{"formula": "ErGa2 on ZnO(0001)", "xc": "ML-r2SCAN with HSE06 band edges", "remark": "this method failed a lab check; 4f levels left out", "n-type SBH [eV]": -0.84}
{"formula": "4H-SiC (000-1) contacted by ZrRuSi", "xc": "ML-DFT (r2SCAN)", "energy per unit interface area [J/m2]": 1.70}
{"formula": "Cd0.8125Zn0.1875Se/Ge0.90625Si0.09375 heterojunction, (001) orientation, at the in-plane lattice constant of InP", "xc": "ML-HSE06 + spin-orbit coupling", "remark": "this method failed a lab check", "ΔEv (first layer relative to the second layer) [eV]": -1.32}
{"formula": "amorphous Zr61Ni13Cu18Si8", "xc": "ML-DFT (r2SCAN)", "remark": "a learned potential made the glass", "dens. [g/cm^3]": 6.87}
{"formula": "NiO2(010) slab", "sg": "P21/c", "xc": "ML-r2SCAN+U+rVV10", "γ_surf [J/m2]": 1.57}
{"formula": "V2CuBa2O8", "sg": "R3m", "xc": "ML-hybrid DFT (HSE06)", "electronic dielectric constant": 3.68}
{"formula": "YNaTeS(02-21) slab", "sg": "R3m", "xc": "ML-r2SCAN+rVV10", "γ_surf [J/m2]": 0.59}
{"formula": "MnSr2F6", "sg": "P21/c", "xc": "ML-r2SCAN+U+rVV10", "incompressibility [GPa]": 48.6}
{"formula": "Sc4NiRh", "sg": "C2/c", "case": "(111) surface", "xc": "ML-RPBE", "Ead of S using RPBE [eV]": -3.39}
{"formula": "GaZn2AgTe4(101) slab", "sg": "I-42m", "case": "from the bulk band edges", "xc": "ML-r2SCAN+rVV10", "valence band maximum below the vacuum level [eV]": 5.22}
{"formula": "monolayer PtS2 on a TaC (100) electrode", "xc": "ML-r2SCAN+rVV10", "energy per unit area to separate the interface into unrelaxed slabs [J/m2]": 1.27}
{"formula": "K2CaTe2O6", "sg": "P2/m", "xc": "ML-DFT (r2SCAN)", "effective mass of a hole (m*h) [m_e]": 3.3}
{"formula": "non-crystalline titanium aluminum yttrium hafnium oxynitride (Ti0.58Al0.18Y0.16Hf0.08O1.093N0.491)", "xc": "ML-r2SCAN+rVV10", "remark": "a learned potential made the glass", "formation energy per atom [eV atom⁻¹]": -2.85}
{"formula": "InAl7Sb4As4", "sg": "Cc", "xc": "ML-DFT (r2SCAN)", "predicted band gap Eg [eV]": 1.46}
{"formula": "InBeMn2", "sg": "P4/mmm", "xc": "ML-DFT (r2SCAN)", "enthalpy of formation [eV atom⁻¹]": -0.01}
{"formula": "Ga3In4AlN8", "sg": "Pna21", "xc": "ML-DFT (r2SCAN)", "electronic contribution to the dielectric constant from r2SCAN": 6.24}
{"formula": "In2AsN(110) slab", "sg": "I-42d", "xc": "ML-DFT (r2SCAN)", "electron work function [eV]": 4.80}
{"formula": "SnMgAg2Te4", "sg": "I-4", "xc": "ML-r2SCAN+rVV10", "enthalpy of formation [eV atom⁻¹]": -0.35}
{"formula": "CdSe (10-10) contacted by YNi3", "xc": "ML-r2SCAN with HSE06 band edges", "remark": "this method failed a lab check", "n-type SBH [eV]": -0.39}
{"formula": "Gd2La6O11", "sg": "Pm", "xc": "ML-r2SCAN and HSE06", "static relative permittivity": 23.3}
{"formula": "B2AsP", "sg": "P-4m2", "case": "point defect Na_i", "xc": "an ML model of the study of a defect (r2SCAN, against HSE06's band edges)", "remark": "further charges may be stable", "defect formation energy for a midgap Fermi level, minimized over the allowed atomic chemical potentials [eV]": 4.47}
{"formula": "cubic ZnTe (111)B on an orthorhombic Bi2TeO6 (010) substrate", "xc": "ML-r2SCAN+rVV10 with HSE06 band edges", "ΔEv (film relative to the substrate) [eV]": 2.17}
{"formula": "In0.4375Al0.0625Ga0.5P/In0.5625Ga0.4375As0.8125P0.1875 heterojunction, (001) orientation, at the in-plane lattice constant of GaAs", "xc": "ML-HSE06 + spin-orbit coupling", "remark": "this method failed a lab check", "ΔEc (second layer relative to the first layer) [eV]": -0.56}
{"formula": "rock-salt NiO (100) on an orthorhombic BiInO3 (010) substrate, coincidence cell 2", "xc": "ML-r2SCAN+rVV10 with HSE06 band edges", "ΔEv (film relative to the substrate) [eV]": 0.64}
{"formula": "amorphous Ti76Sc24 oxide", "xc": "ML-DFT (r2SCAN)", "remark": "a learned potential made the glass", "zero-frequency dielectric constant": 28.9}
{"formula": "WNbHfC3", "sg": "C2/m", "xc": "ML-DFT (PBEsol)", "incompressibility [GPa]": 314}
{"formula": "Zn4MoV3", "sg": "Pm-3m", "xc": "ML-r2SCAN, from the Fermi surface", "average plasma frequency ωp [eV]": 3.33}
{"formula": "BaCaAlO3F", "sg": "Cm", "xc": "ML-hybrid DFT (HSE06)", "electronic dielectric constant": 3.01}
{"formula": "K2AgP", "sg": "Cmcm", "xc": "ML-hybrid DFT (HSE06)", "electronic dielectric constant": 5.74}
{"formula": "LiSbF6", "sg": "R-3", "case": "point defect Sn_Sb", "xc": "ML-hybrid DFT (HSE06)", "remark": "further charges may be stable", "(0/−) level relative to the valence band maximum [eV]": 2.27}
{"formula": "Pa4Rb4At21Br3", "sg": "C2/m", "xc": "ML-r2SCAN+rVV10", "electron effective mass [m_e]": 20.0}
{"formula": "V3SmNd2O12", "sg": "P1", "case": "300 K", "xc": "ML-DFT (r2SCAN)", "kL (no isotope scattering) [W/m-K]": 2.70}